## monoclinic Mg2Na2C3O9 (Cm, no. 8)
ML-DFT (r2SCAN) results
electron effective mass m*: 0.89 m_0

## Sn(100) contact on MgPSe3(0001)
ML-r²SCAN+rVV10 with HSE06 band edges results
remark: this method failed a lab check
n-type barrier height: 0.70 eV

## amorphous Sb17Si12Se71
ML-hybrid DFT (HSE06) results
remark: a learned potential made the glass
estimated band gap excluding tail states: 2.00 eV

## In0.5625Ga0.4375As0.1875P0.8125/Cd0.8125Mg0.1875S on InP(001)
ML-HSE06 with spin–orbit coupling results
remark: this method failed a lab check
band offset CBM(Cd0.8125Mg0.1875S) − CBM(In0.5625Ga0.4375As0.1875P0.8125): -0.08 eV

## cubic Cu (Fm-3m, no. 225), dilute-limit Ru incorporation
ML-DFT (r2SCAN) results
solution energy relative to the elemental solute: 1.06 eV

## KNb3O8 (P21/c)
ML-DFT (r2SCAN) results
electron effective mass m*: 3.5 m_0

## interface of KTaO3 with PbSnO3, pseudomorphic on SrTiO3(001)
an ML model of a dielectric-dependent hybrid with spin–orbit coupling results
remark: this method failed a lab check
band offset CBM(PbSnO3) − CBM(KTaO3): 0.09 eV

## orthorhombic LaCuAsAuN (Cmcm, no. 63)
ML-DFT (r2SCAN) results
plasma energy ħω_p: 3.35 eV